Crystal & Space group & Case & Method & Remark & Result \\
\hline
FrTlS$_2$ & I$\bar{4}$2d & temperature: 300 & ML-r²SCAN+rVV10 & - & κ$_L$ (avg., isotopically pure, 300 K, r2SCAN-BTE) 0.48 W/m-K \\
Tl$_2$Mn$_3$Br$_8$ & C2/m & - & ML-r²SCAN+U+rVV10 & - & CBM effective mass 1.74 m_e \\
K$_2$ScGaBr$_6$ & R$\bar{3}$ & - & ML-r²SCAN+rVV10 & - & CBM effective mass 2.24 m_e \\
HoAuTeS & P3m1 & V$_{\mathrm{S}}$ defect, at the defect's most favorable μ limit & ML-r²SCAN+rVV10 with HSE06 band edges & further charges may be stable & formation energy (E$_F$ = E$_g$/2) 1.82 eV \\
Tl$_4$(TeO$_3$)$_3$ & P3$_1$ & 300 K & ML-DFT-r2SCAN & - & phonon thermal conductivity of the isotopically pure crystal 0.40 W/m-K \\
Hf2TiIr4Sb4 & P1 & - & ML-DFT-r2SCAN & - & CBM effective mass 0.83 m_e \\
ErScS$_3$ & R3c & Mg$_{\mathrm{Sc}}$ defect & an ML model of the study of a defect (r²SCAN, against HSE06's band edges) & further charges may be stable & formation energy of the defect with the Fermi level at mid-gap, under growth conditions that favour it 0.05 eV \\
In$_3$SeS$_3$ & I$\bar{4}$3m & - & ML-rev-vdW-DF2 & - & predicted E$_g$ 0.00 eV \\
CaAl$_2$O$_4$ & P2$_1$/c & Y$_{\mathrm{Ca}}$ defect, at the defect's most favorable μ limit & ML-r²SCAN with HSE06 band edges & further charges may be stable & formation energy (E$_F$ = E$_g$/2) -1.08 eV \\
Ta$_2$CSe$_2$ & P$\bar{3}$m1 & - & ML-PBEsol + spin-orbit coupling & - & bulk resistivity at room temperature 45.6 μΩ-cm \\
Hf2AlGe4 & P-4m2 & - & ML-DFT-r2SCAN & - & bulk resistivity at room temperature 26.1 μΩ-cm \\
YAgPb & P$\bar{6}$2m & neutral V$_{\mathrm{Pb}}$ defect, in the lead-rich limit & ML-DFT-r2SCAN & - & defect formation energy 1.93 eV \\
La$_4$N$_2$Te$_2$O & C2/m & - & ML-r²SCAN+rVV10 & - & predicted E$_g$ 1.18 eV \\
HfN on α-Ga$_2$O$_3$(0001) & - & - & ML-DFT-r2SCAN & - & specific interface energy γ$_i$ -2.14 J m-2 \\
S-doped Al at 400 K & - & - & ML-DFT-r2SCAN & - & Gibbs free energy of grain boundary segregation -1.10 eV \\
orthorhombic Sr$_2$Si(100)/rhombohedral Ba$_3$W$_2$O$_9$(11$\bar{2}$0) junction & - & - & ML-r²SCAN+rVV10 with HSE06 band edges & - & valence-band edge of Sr$_2$Si above that of Ba$_3$W$_2$O$_9$ 4.22 eV \\
NiPdAs6 & C2/m & - & ML-DFT-r2SCAN & - & predicted E$_g$ 0.00 eV \\
Ca$_2$Nb$_6$Si$_5$N$_6$ & P6$_3$/mmc & - & ML-DFT-r2SCAN & - & plasma energy 2.36 eV \\
amorphous Ti40W31Ge22Al7 oxide & - & - & ML-r²SCAN+rVV10 & a learned potential made the glass & density (d) 4.51 g/cm3 \\
CuGa$_2$ on InGaP$_2$(001) & - & - & ML-DFT-r2SCAN & - & specific interface energy γ$_i$ 0.57 J m-2 \\
W & Im$\bar{3}$m & Te as a dilute alloying solute & ML-DFT-r2SCAN & - & impurity solution energy relative to its pure element 3.34 eV \\
ZnB₆N₆ & P31m & substitutional Fe on the Zn site (FeZn) & an ML model of the study of a defect (r²SCAN, against HSE06's band edges) & further charges may be stable & formation energy of the defect with the Fermi level at mid-gap, under growth conditions that favour it 0.83 eV \\
Tc$_3$Ru on HfO$_2$, interfacial oxygen 7 nm⁻² & - & - & ML-DFT-r2SCAN & a learned potential made the glass & work of separation with slabs frozen at the interface geometry 2.55 J m-2 \\
In0.5Al0.5As0.8125Sb0.1875/Al0.125Ga0.875Sb on InAs(001) & - & - & ML-HSE06 + spin-orbit coupling & this method failed a lab check & conduction-band edge of Al$_{0.125}$Ga$_{0.875}$Sb above that of In$_{0.5}$Al$_{0.5}$As$_{0.8125}$Sb$_{0.1875}$ 0.38 eV \\
cuprite Cu$_2$O(110)/Cu$_2$HgGeTe$_4$(110) [I$\bar{4}$2m] junction & - & - & ML-r²SCAN+rVV10 with HSE06 band edges & - & valence-band edge of Cu$_2$O above that of Cu$_2$HgGeTe$_4$ -0.58 eV \\
CaMnOSe & Pnma & - & ML-DFT-r2SCAN & - & CBM effective mass 0.71 m_e \\
La$_4$Ge$_3$N$_2$ & P2$_1$/m & (210)-oriented surface & ML-r²SCAN+rVV10 & - & workfunction 3.03 eV \\
rhombohedral GaF$_3$(01$\bar{1}$2)/tetragonal K$_2$PdCl$_4$(001) interface & - & - & ML-r²SCAN+rVV10 & this method failed a lab check & work of separation (WoS) 0.16 J m-2 \\
Si$_{0.96}$Ge$_{0.04}$O$_{0.428}$N$_{1.048}$ glass & - & - & ML-r²SCAN+rVV10 & a learned potential made the glass & density (d) 2.98 g/cm3 \\
Al4SiBiB3O14 & P21/c & (110) surface & ML-r²SCAN+U+rVV10 & - & VBM depth below vacuum 7.08 eV \\
monolayer HfSe2 on IrTe2 & - & - & ML-r²SCAN+rVV10 & - & unrelaxed interfacial cleavage energy 0.28 J m-2 \\
LiDyGe & P$\bar{6}$2m & (10$\bar{1}$0)-oriented surface & ML-DFT-r2SCAN & - & surface energy 1.31 J m-2 \\